Estimates, from a fitted model

Columns: ML-estimated lattice parameter a [nm]; ML-estimated thermal conductivity [W/m·K]; ML-estimated highest phonon frequency [cm⁻¹]; ML-estimated θ_D [kelvins]; ML-estimated bulk modulus [GPa]
Dy1 O1 Si1 (P6/mmm), 0.4252, 4.8, 540, 419, 110
Bi4 I1 N3 O4 (P4/nmm), 0.4406, 1.5, 890, 208, 67
CrV4Pd3O12 (Im-3), 0.809, 4.2, 740, 502, 198
Y0.99Eu0.01OBr (P4/nmm), 0.3874, 3.6, 530, 263, 43.4
F6 P1 Rb1 (R-3), 0.769, 1.6, 840, 199, 12.3
Bi1 Cl1 Se1 (P213), 0.4673, 0.9, 230, 153, 30.8
Sm2Si2.5Al0.5O1.72N5.28 (P-421m), 0.795, 3.8, 1100, 547, 157
Ca1 Co1 La1 O4 (I4/mmm), 0.3694, 2.9, 700, 454, 133
Sr2Zr7O16 (R-3), 0.774, 2.8, 780, 550, 171
Be4 Na1 P3 (P4/mmm), 0.3583, 9, 630, 553, 61
Pd0.76Ir0.24 (Fm-3m), 0.4110, 70, 210, 309, 222
Cd6 O8 Ti1 (P63mc), 0.710, 2.4, 610, 350, 138
YbAu3.7Al8Si1.3 (P4/mmm), 0.4862, 22, 390, 296, 108
SmFe0.25Ru0.75AsO0.8F0.2 (P4/nmm), 0.4133, 2.2, 500, 309, 118
Ti0.7V0.3S (P63/mmc), 0.3507, 4.8, 390, 509, 121
Ba1 Mn2 Pr1 Te6 (P4/mmm), 0.6203, 1.3, 200, 178, 39.0
Cs2Mg5Sn3 (I4/mmm), 0.4941, 1.8, 250, 213, 24.9
NdBaCo3.44Zn0.56O7 (P31c), 0.632, 2.0, 700, 346, 106
F1 Na2 O2 Y1 (Fm-3m), 0.4058, 3.4, 500, 480, 74
Mn(AuS)2 (I41/amd), 0.6109, 1.4, 360, 159, 58
Ag1 Cl6 Ir1 (R-3), 0.722, 0.9, 350, 155, 23.1
Co3Sn2S0.95Se1.05 (R-3m), 0.5323, 1.9, 370, 310, 102
Gd1 O1 Ru1 Sb1 (P4/nmm), 0.4028, 7.4, 470, 274, 103
Co1 Fe2 O1 Si3 (Fd-3m), 0.831, 5.9, 570, 543, 190